Values estimated by a neural network (not calculations).

Calculations on a (001)-oriented orthorhombic MnSeO3 surface in Pnma with ML-r2SCAN+U yield an ionization energy of 5.89 eV.
Calculations on a (001)-oriented orthorhombic KBa7GdHfO13 surface in Pbcm with ML-r²SCAN yield an ionization energy of 2.76 eV.
With ML-r²SCAN, we obtain for the (010) surface of LiScW2O8 in P-1 an ionization energy of 7.86 eV.
Calculations on a (110)-oriented tetragonal Cu3TaTe4 surface in I-42m with ML-r2SCAN+rVV10 yield an ionization energy of 4.87 eV.
With ML-r²SCAN, we obtain for a (21-30)-oriented hexagonal K3TaO4 surface in P6_3mc an ionization energy of 4.19 eV.
Calculations on a (001)-oriented monoclinic SrAg6Te2O8 surface in C2/c with ML-r2SCAN+rVV10 yield an ionization energy of 4.99 eV.
With ML-r2SCAN+rVV10, we obtain for the (01-1) surface of CaN2Cl3 in P-1 an ionization energy of 7.82 eV.
With ML-r²SCAN, we obtain for a (001)-oriented orthorhombic HfTi7H4N12 surface in Ibca an ionization energy of 4.09 eV.
With ML-r2SCAN+rVV10, we obtain for a (11-2)-oriented monoclinic V3IO8 surface in C2/m an ionization energy of 6.80 eV.
Calculations on a (010)-oriented monoclinic La2Mn3Cl12 surface in C2/c with ML-r2SCAN+rVV10 yield an ionization energy of 6.99 eV.
With ML-r²SCAN, we obtain for a (10-14) slab of natrotantite (Na2Ta4O11) an ionization energy of 6.83 eV.
With ML-r2SCAN+U, we obtain for a (0001)-oriented rhombohedral Ca3Lu2V2O11 surface in R-3 an ionization energy of 5.64 eV.
With ML-r²SCAN, we obtain for a (100)-oriented orthorhombic MgHf2O5 surface in Pnna an ionization energy of 6.47 eV.
Calculations on a (0001)-oriented trigonal Ca4Ta2O9 surface in P-3c1 with ML-r²SCAN yield an ionization energy of 3.70 eV.
With ML-r²SCAN, we obtain for a (102)-oriented monoclinic NaCaInN2 surface in P2_1/c an ionization energy of 3.13 eV.
With ML-r2SCAN+U+rVV10, we obtain for a (0001)-oriented rhombohedral TmYO3 surface in R-3m (remark: 4f levels left out) an ionization energy of 6.51 eV.
With ML-r2SCAN+rVV10, we obtain for a (312)-oriented orthorhombic CaYCuTe3 surface in Cmcm an ionization energy of 4.81 eV.
With ML-r²SCAN, we obtain for the (221) surface of CsSc3O5 in Cm an ionization energy of 4.69 eV.
With ML-r²SCAN, we obtain for a (001)-oriented monoclinic Rb5YS4 surface in C2/m an ionization energy of 2.55 eV.
With ML-r²SCAN, we obtain for a (20-1)-oriented monoclinic Ca5CdO6 surface in C2/m an ionization energy of 4.37 eV.
With ML-r²SCAN, we obtain for a (010)-oriented monoclinic K3LuV2O8 surface in P2_1/m an ionization energy of 5.88 eV.
Calculations on the (010) surface of Ca2BeO3 in Cmce with ML-r2SCAN+rVV10 yield an ionization energy of 4.03 eV.
With ML-r2SCAN+rVV10, we obtain for the (11-20) surface of HgMgTeSe in R3m an ionization energy of 5.42 eV.
With ML-r2SCAN+rVV10, we obtain for a (011)-oriented orthorhombic CrSeBr surface in Pmmn an ionization energy of 6.16 eV.